At the ML-r2SCAN with HSE06's shift level, amorphous Ge18Sb16As5Se61 (remark: a learned potential made the glass; this method failed a lab check) shows a predicted Tauc gap of 1.57 eV.
According to ML-DFT-r2SCAN, the (100) surface of CaLuCuSe2S [Cmcm] has an ionization energy of 4.77 eV.
At the ML-DFT-HSE06 level, the (211) surface plane of ordered In0.125Ga0.875As [F-43m, cubic] (from the bulk band edges) shows an ionization energy of 5.11 eV.
At the ML-r2SCAN+rVV10 level, CuNb3O8 [C2/m, monoclinic] shows a mean electron effective mass of 1.71 m_e.
At the ML-r2SCAN+rVV10 level, a Pd(111)/baddeleyite-structured HfO2(111) stack (remark: this method failed a lab check) shows a work of separation of 1.29 J/m².
According to ML-DFT-r2SCAN, Ta5Ge3 [I4/mcm, tetragonal] has a bulk modulus of 211 GPa.
According to ML-r2SCAN+rVV10, a Pb(111)/graphite-structured C(0001) stack (remark: this method failed a lab check) has a work of separation of 0.37 J/m².
According to ML-r2SCAN+rVV10 with HSE06 band edges, Fm-3m Co2MnSi(111) on Pnma LaAsTe(101) (remark: this method failed a lab check) has an electron barrier of 0.10 eV.
According to ML-DFT-r2SCAN, Ti2Nb3Co4 [C2/m, monoclinic] has a formation energy of -0.12 eV/atom.
According to ML-r2SCAN+rVV10, C2H4N6O2 [C2/c, monoclinic] has a hole mass of 5.9 m_e.
At the ML-r2SCAN+rVV10 level, amorphous As46Sb13Ge10In31 (remark: a learned potential made the glass) shows a density of 6.04 g/cm³.
According to ML-DFT-r2SCAN, amorphous 78.9ZnO-12.6GeO2-5.3Ta2O5-3.2WO3 (mol%) (remark: a learned potential made the glass) has a static dielectric constant of 13.8.
At the ML-r2SCAN+rVV10 with HSE06 band edges level, an Ag(110) contact to single-layer PdSe2 (remark: this method failed a lab check) shows an electron barrier of 0.69 eV.
According to ML-r2SCAN+rVV10, the (001) surface plane of La4Bi2Te9 [Pnma, orthorhombic] has a surface energy of 0.58 J/m2.
According to ML-DFT-r2SCAN, the (001) surface plane of Hf5C2 [Cm, monoclinic] has a surface energy of 2.10 J/m2.
According to ML-r2SCAN+rVV10 and HSE06, Fr3CoF6 [P-1] has a static dielectric constant of 8.1.